Neural-network predictions for materials that may not exist (not simulated directly):

ML-RPBE run on monoclinic Cd7Co8P(001) surface in Cm finished: adsorption energy of O by RPBE = 1.2 eV
ML-RPBE run on cubic Fe4LiN4(110) surface in P-43m finished: adsorption energy of Cl by RPBE = -1.1 eV
ML-RPBE run on orthorhombic Bi3La3Ru2(010) surface in Cmcm finished: adsorption energy of O by RPBE = -1.2 eV
ML-RPBE run on tetragonal Mn2OsRu4W(112) surface in P4/mmm finished: adsorption energy of N by RPBE = -1.0 eV
an ML model of the study of adsorption in HSE06 (starting from r²SCAN's structures) run on trigonal CNSc4Sn2(11-20) surface in P-3m1 finished: adsorption energy of H by HSE06 = -0.8 eV
ML-r2SCAN meta-GGA run on tetragonal Cd3Co(111) surface in P42/mnm finished: adsorption energy of CO by r2SCAN = -1.7 eV
ML-r2SCAN meta-GGA run on orthorhombic Hf2N3Sc(123) surface in Immm finished: adsorption energy of F by r2SCAN = -2.8 eV
ML-RPBE run on tetragonal BiCePt2(110) surface in P4/mmm finished: adsorption energy of H by RPBE = -0.1 eV
an ML model of the study of adsorption in HSE06+D4 (starting from r²SCAN's structures) run on RbAgSe2 in P4/mbm, (201) surface finished: adsorption energy of CO by HSE06+D4 = -0.4 eV
ML-RPBE run on monoclinic OY3Zr(010) surface in Cm finished: adsorption energy of N by RPBE = -2.7 eV
an ML model of the study of adsorption in HSE06 (starting from r²SCAN's structures) run on hexagonal Co2Hf2In(10-11) surface in P-6m2 finished: adsorption energy of H by HSE06 = -1.0 eV
ML-r2SCAN meta-GGA run on cubic GaNi2O4(210) surface in Fd-3m finished: adsorption energy of H by r2SCAN = -1.6 eV